Machine-learning estimates, not calculations

[ML-predicted HSE06] bulk 2H-WSe2, Al at a site normally held by W and substitutional Nb on the W site on neighbouring sites (remark: shallow levels aren't counted): transition level above valence band (-2/-3) = 0.99 eV